Rough figures, taken from calculations and perturbed at random

{"compound": "Y3Al5O12", "space_group": "Ia-3d", "system": "Sn atom at an interstitial site, q = +2, garnet", "method": "approximate HSE06", "migration barrier (in all three dimensions) [eV]": 1.22}
{"compound": "bulk 2H-MoS2", "system": "V_S defect and a vacancy left by a missing Mo atom on neighbouring sites", "method": "approximate HSE06", "neutral complex dissociation energy [eV]": 2.54}
{"compound": "HfSiO4", "space_group": "I41/amd", "system": "boron substituting for silicon paired with a missing oxygen atom", "method": "approximate HSE06", "fixed-charge binding energy (q = -1) [eV]": -0.4}
{"compound": "zinc-blende SiGe", "system": "Sn substituting for Ge immediately neighbouring the P-on-Si substitution, an ordered alloy", "method": "approximate HSE06", "remark": "P_Si–Sn_Ge(+1) can rearrange into a lower defect; P_Si(+1) can rearrange into a lower defect; Sn_Ge(0) can rearrange into a lower defect", "binding energy for E_F pinned at the valence band's top [eV]": 0.31}
{"compound": "3C-SiC", "system": "Co interstitial in the 0 charge state, unpaired electrons: 1", "method": "approximate HSE06", "migration barrier (in all three dimensions) [eV]": 2.03}
{"compound": "silicon", "system": "Te on Si's site next to a vacancy of Si", "method": "approximate HSE06", "binding energy (positive if they attract) (Fermi level at the valence band's top) [eV]": 1.24}
{"compound": "beta-Ga2O3", "space_group": "C2/m", "system": "substitutional In on the Ga sublattice paired with Ti in place of one Ga atom", "method": "approximate HSE06", "association energy for In_Ga(0) + Ti_Ga(+1) → In_Ga–Ti_Ga(+1) [eV]": 0.16}
{"compound": "α-Al2O3", "system": "Si_Al-H_i complex", "method": "approximate HSE06", "+2/0 charge-state transition energy above the VBM [eV]": 5.25}
{"compound": "monoclinic ZrO2", "space_group": "P21/c", "system": "single Si atom replacing Zr with Ti substituting for Zr as its nearest neighbour", "method": "approximate HSE06", "remark": "some electrons of Si_Zr–Ti_Zr(-2) may be the host's own", "CBM-referenced depth of ε(-1/-2) [eV]": 0.76}
{"compound": "HfZrO4", "space_group": "Pc", "system": "1NN complex of substitutional W on the Hf site with La on the Zr sublattice, an ordered alloy", "method": "approximate HSE06", "binding energy (positive if they attract) (La_Zr(-1) + W_Hf(-1) → La_Zr–W_Hf(-2)) [eV]": -0.53}
{"compound": "TiO2", "system": "Ta on interstitial sites in the +5 charge state, anatase", "method": "approximate r2SCAN", "remark": "In r2SCAN a form with the displaced host atom further from the guest, or the host further rearranged, lies up to 0.3 eV below the lowest compact form", "diffusion barrier (in all three dimensions) [eV]": 1.54}
{"compound": "monoclinic HfO2", "system": "complex of F substituting for O and a missing O atom", "method": "approximate HSE06", "0/-1 thermodynamic level (from VBM) [eV]": 5.33}
{"compound": "w-AlN", "system": "complex of Hf replacing an Al atom and Sc substituting for Al", "method": "approximate HSE06", "binding energy (positive if they attract) (Hf_Al(0) + Sc_Al(0) → Hf_Al–Sc_Al(0)) [eV]": 0.37}
{"compound": "sinoite (Si2N2O)", "system": "P_Si substitutional defect as a nearest neighbour of C occupying one N site", "method": "approximate HSE06", "+1/0 thermodynamic level below the CBM [eV]": 5.44}
{"compound": "bulk 2H-WS2", "system": "1NN complex of a single Cl atom replacing S with the Cl_S substitutional defect", "method": "approximate HSE06", "remark": "Cl_S–Cl_S(+2) has its parts in two layers", "E(+2/+1) − E_VBM [eV]": 0.73}
{"compound": "NiSi", "system": "substitutional Sn on the Ni sublattice diffusing with a Ni vacancy, orthorhombic", "method": "approximate r2SCAN", "migration barrier (along [0 1 0]) [eV]": 2.49}
{"compound": "wurtzite GaN", "system": "Ca substituting for Ga paired with an extra, interstitial F atom", "method": "approximate HSE06", "remark": "Ca_Ga–F_i(+1) can rearrange into a lower defect; Ca_Ga–F_i can rearrange into a lower defect; F_i can rearrange into a lower defect", "complex binding energy, Ca_Ga(0) + F_i(+1) → Ca_Ga–F_i(+1) [eV]": 1.33}
{"compound": "rhombohedral LaAlO3", "system": "complex of substitutional F on the O sublattice and a Hf atom occupying an Al site", "method": "approximate HSE06", "binding energy for all-neutral constituents [eV]": -0.59}
{"compound": "crystalline InGaZnO4, with Ga and Zn ordered in rows", "system": "N substituting for O paired with an empty Zn lattice site at nearest-neighbour distance", "method": "approximate HSE06", "remark": "N_O–v_Zn(-3) can rearrange into a lower defect; N_O–v_Zn can rearrange into a lower defect; at or just beyond a band edge in HSE06", "transition level above valence band (-2/-3) [eV]": 3.12}
{"compound": "β-Si3N4", "space_group": "P63/m", "system": "phosphorus atom occupying a silicon site paired with silicon in place of one nitrogen atom", "method": "approximate HSE06", "remark": "P_Si–Si_N(-1) can rearrange into a lower defect; P_Si–Si_N can rearrange into a lower defect", "Fermi-level-dependent binding energy at mid-gap [eV]": 2.49}
{"compound": "GaAs", "system": "interstitially diffusing Cl [+1], zinc-blende", "method": "approximate HSE06", "migration barrier (in all three dimensions) [eV]": 1.61}
{"compound": "α-quartz SiO2", "system": "nearest-neighbour pair of S occupying one O site and a single Zr atom replacing Si", "method": "approximate HSE06", "remark": "some electrons of S_O–Zr_Si(-2) may be the host's own", "energy released by the reaction S_O(0) + Zr_Si(-1) + e⁻ → S_O–Zr_Si(-2) [eV]": 1.13}
{"compound": "B4 ZnO", "system": "In on Zn's site next to interstitial H", "method": "approximate HSE06", "pair binding energy (In_Zn(+1) + H_i(+1) → In_Zn–H_i(+2)) [eV]": -0.71}
{"compound": "GeO2", "system": "Pt interstitial with charge +2, rutile", "method": "approximate r2SCAN", "kinetic barrier to long-range diffusion (along [0 0 1]) [eV]": 0.87}
{"compound": "zinc-blende InP", "space_group": "F-43m", "system": "complex of O substituting for P and the Mg-on-In substitution at nearest-neighbour separation", "method": "approximate HSE06", "binding energy (positive if they attract) (Fermi level at the valence band's top) [eV]": 0.9}
{"compound": "Y2O3", "space_group": "Ia-3", "system": "Zn in interstitial configuration carrying total charge 0, bixbyite", "method": "approximate r2SCAN", "remark": "In r2SCAN a form with the displaced host atom further from the guest, or the host further rearranged, lies up to 0.4 eV below the lowest compact form", "activation energy for migration (in all three dimensions) [eV]": 0.03}
{"compound": "wurtzite BeO", "system": "Ti atom at an interstitial site with charge +2, unpaired electrons: 2", "method": "approximate HSE06", "long-range migration barrier (within the (0 0 1) plane) [eV]": 0.94}
{"compound": "tetragonal rutile SnO2", "system": "1NN complex of In occupying one Sn site with a vacancy left by a missing O atom", "method": "approximate HSE06", "binding energy (positive if they attract) (between neutral defects) [eV]": 3.24}
{"compound": "diamond-cubic Ge", "space_group": "Fd-3m", "system": "P_Ge-F_i complex", "method": "approximate HSE06", "reaction energy gain for P_Ge(+1) + F_i(-1) → P_Ge–F_i(0) [eV]": 0.48}
{"compound": "bulk 2H-WSe2", "system": "P on Se's site next to a vacancy of W", "method": "approximate HSE06", "remark": "P_Se–v_W(-3) may not be converged; P_Se–v_W can rearrange into a lower defect", "binding energy (attraction positive) for P_Se(-1) + v_W(-2) → P_Se–v_W(-3) [eV]": -0.41}
{"compound": "zinc-blende CdTe", "system": "Ag on Cd's site next to Na on Cd's site", "method": "approximate HSE06", "binding energy (positive if they attract) (Ag_Cd(0) + Na_Cd(-1) + h⁺ → Ag_Cd–Na_Cd(0)) [eV]": 0.63}
{"compound": "zinc-blende ZnS", "space_group": "F-43m", "system": "Ag at a site normally held by Zn paired with Na substituting for Zn at nearest-neighbour distance", "method": "approximate HSE06", "energy lowering upon pairing, Ag_Zn(0) + Na_Zn(-1) → Ag_Zn–Na_Zn(-1) [eV]": 0.59}